All values below are estimates from a machine-learned model of what the named method would give, not calculations or measurements. Some random noise has been added.

ML-predicted r2SCAN puts the dopant segregation energy (best interface site relative to the semiconductor interior, negative if the interface is preferred) for one Ga atom in place of a host Si atom at the Si(001) face beneath a layer of WSi2 (remark: an idealized interface) at about -0.30 eV.
We report the ML-predicted r2SCAN segregation energy for an interface between HfOs and Si(110) containing one Ti atom in an interstitial position (remark: an idealized interface) as -1.6 eV.
Q: What is the ML-predicted r2SCAN dopant segregation energy (best interface site relative to the semiconductor interior, negative if the interface is preferred) for interstitial Cu in the interfacial region of Mo3Ge (A15)/Si(110) (remark: an idealized interface)? A: -1.83 eV.
For an extra vanadium atom between lattice sites at the buried interface of HfZn2 (relaxed from COD 7221109)-covered Si(110) (remark: an idealized interface), the segregation energy per dopant atom expected from ML-predicted r2SCAN is -3.19 eV.
In the case of a single W interstitial at the interface that SiGe(110) forms with Mo3Ge (remark: an idealized interface), the dopant segregation energy (best interface site relative to the semiconductor interior, negative if the interface is preferred) from ML-predicted r2SCAN is -3.21 eV.
With exchange and correlation described by ML-predicted r2SCAN, the interface segregation energy for a single Al atom replacing Ge at the amorphous Al2Si2O7/Ge(001) interface (remark: an idealized interface; a learned potential made the glass) is -3.6 eV.
The ML-predicted r2SCAN value of the segregation energy per atom (most stable interface position minus a position inside the semiconductor) for a single W interstitial at an interface site in the Rh/Ge(001) stack (remark: an idealized interface) is -3.26 eV.
Density functional theory with ML-predicted r2SCAN puts the dopant segregation energy for the Cr interstitial located at the Si(110)/LaSn3 boundary (remark: an idealized interface) at -1.9 eV.
The value we adopt for the ML-predicted r2SCAN best-site segregation energy of a single Pt interstitial at the interface that SiGe(001) forms with Hf (remark: an idealized interface) is about -3.44 eV.
Based on ML-predicted r2SCAN, the energy of segregation (dopant at the optimal interface site minus dopant in the semiconductor) for interstitial Mn sitting between the ZrC (rock salt) film and the Si(110) surface (remark: an idealized interface) is estimated at -1.66 eV.
